Estimates from a network trained on simulations for known or invented materials.

At the ML-r²SCAN+rVV10 level, CuMoTeO₆ (space group #113) shows an energy separation to the next conduction band of 0.04 eV.